Learned estimates of DFT results for materials that may not exist (not first-principles results)

Re-Al-Sn compound Re9Al8Sn10 in Pmm2, No. 25 by ML-DFT-r2SCAN => bulk modulus K 167 GPa
KBi4S5 (potassium bismuth sulfide) in C2/m, No. 12 by ML-r²SCAN+rVV10 => bulk modulus K 39.9 GPa
Ca5Ta2CrRuAu3 in P4/mmm, No. 123 by ML-DFT-r2SCAN => bulk modulus K 62 GPa
Mg-Pd-Zn compound Mg8Pd2Zn in C2/m, No. 12 by ML-DFT-r2SCAN => bulk modulus K 55 GPa
MgZrAu4 in C2/m by ML-DFT-r2SCAN => bulk modulus K 130 GPa
Au-Pt-Zn compound Au2PtZn4 in I4/mmm, No. 139 by ML-DFT-r2SCAN => bulk modulus K 131 GPa
La-Rh compound La7Rh6 in P63/m, No. 176 by ML-DFT-r2SCAN => bulk modulus K 66 GPa
Zn6Ga2Si3S8 in R-3m, No. 166 by ML-r²SCAN+rVV10 => bulk modulus K 58 GPa